{"compound": "a-S61Se21Ga16Si2", "method": "ML-HSE06", "remark": "a learned potential made the glass", "estimated band gap excluding tail states [eV]": 2.14}
{"compound": "rhombohedral RbLuS2(0001)/rhombohedral NaLuS2(0001) interface, lattice match 2", "method": "ML-r²SCAN+rVV10 with HSE06 band edges", "hole barrier from RbLuS2 into NaLuS2 [eV]": 0.02}
{"compound": "As7 Li2 O22 Rb7", "space_group": "Pccn", "method": "ML-r²SCAN", "ε_∞ (r2SCAN)": 2.47}
{"compound": "As4 U1 V6", "space_group": "P-6m2", "method": "ML-r²SCAN", "plasma energy [eV]": 1.52}
{"compound": "junction between AlPSb (Sb fraction 0.75) and In0.125Al0.0625Ga0.8125Sb, pseudomorphic on InP(001)", "method": "ML-HSE06+SOC", "remark": "this method failed a lab check", "electron barrier from AlP0.25Sb0.75 into In0.125Al0.0625Ga0.8125Sb [eV]": 0.04}
{"compound": "Ca2 O10 Pb1 Si2 Sn1(010) surface", "space_group": "P-1", "method": "ML-r²SCAN", "IP [eV]": 6.67}
{"compound": "Co3 La2 Mg1 Pt4", "space_group": "P-4m2", "method": "ML-r²SCAN", "plasma energy [eV]": 2.67}
{"compound": "rhombohedral Ga2O3(0001) deposited on orthorhombic CaTiO3(001)", "method": "ML-r²SCAN+rVV10", "remark": "this method failed a lab check", "work of separation [J/m^2]": 1.50}